# Machine-learning estimates for possibly hypothetical materials

According to ML-r2SCAN meta-GGA, the crystalline W₃ReN₄–amorphous HfO₂ interface (remark: a learned potential made the glass) has an unrelaxed work of separation of 1.62 J/m^2.
According to ML-r2SCAN meta-GGA, the Ti₃Zr–amorphous HfO₂ interface, with 4.5 O/nm² at the interface (remark: a learned potential made the glass) has an unrelaxed work of separation of 3.79 J/m^2.
At the ML-r2SCAN meta-GGA level, the crystalline V₃AuN₄–amorphous HfO₂ interface (remark: a learned potential made the glass) shows an unrelaxed work of separation of 1.72 J/m^2.
According to ML-r2SCAN meta-GGA, the crystalline V₃TaC₄–amorphous HfO₂ interface (remark: a learned potential made the glass) has an unrelaxed work of separation of 1.44 J/m^2.
According to ML-r2SCAN meta-GGA, the largely disordered AlZr–amorphous ZrO₂ interface, with 2 O/nm² at the interface (remark: a learned potential made the glass) has an unrelaxed work of separation of 3.61 J/m^2.
According to ML-r2SCAN meta-GGA, the Lu₃Tc–amorphous Al₂O₃ interface (remark: a learned potential made the glass) has an unrelaxed work of separation of 3.54 J/m^2.
At the ML-r2SCAN meta-GGA level, the largely disordered ReTl–amorphous Al₂O₃ interface, with 7 O/nm² at the interface (remark: a learned potential made the glass) shows an unrelaxed work of separation of 1.71 J/m^2.
According to ML-r2SCAN meta-GGA, the W₃Ba–amorphous HfO₂ interface, with 2 O/nm² at the interface (remark: a learned potential made the glass) has an unrelaxed work of separation of 2.29 J/m^2.
According to ML-r2SCAN meta-GGA, crystalline Tc3RuC4 on amorphous Al2O3 (remark: a learned potential made the glass) has an unrelaxed work of separation of 1.20 J/m^2.
According to ML-r2SCAN meta-GGA, the MoRu–amorphous Al₂O₃ interface (remark: a learned potential made the glass) has an unrelaxed work of separation of 2.08 J/m^2.
According to ML-r2SCAN meta-GGA, the largely disordered Y–amorphous Al₂O₃ interface, with 7 O/nm² at the interface (remark: a learned potential made the glass) has an unrelaxed work of separation of 3.45 J/m^2.
According to ML-r2SCAN meta-GGA, the crystalline W₃Cr–amorphous HfO₂ interface, with 2 O/nm² at the interface (remark: a learned potential made the glass) has an unrelaxed work of separation of 2.94 J/m^2.
At the ML-r2SCAN meta-GGA level, the Ta₃In–amorphous HfO₂ interface, with 2 O/nm² at the interface (remark: a learned potential made the glass) shows an unrelaxed work of separation of 2.46 J/m^2.
At the ML-r2SCAN meta-GGA level, the NbLu–amorphous Al₂O₃ interface (remark: a learned potential made the glass) shows an unrelaxed work of separation of 3.61 J/m^2.
At the ML-r2SCAN meta-GGA level, the AlNi–amorphous Al₂O₃ interface, with 2 O/nm² at the interface (remark: a learned potential made the glass) shows an unrelaxed work of separation of 2.40 J/m^2.
According to ML-r2SCAN meta-GGA, crystalline PdRe on amorphous HfO2 (remark: a learned potential made the glass) has an unrelaxed work of separation of 1.93 J/m^2.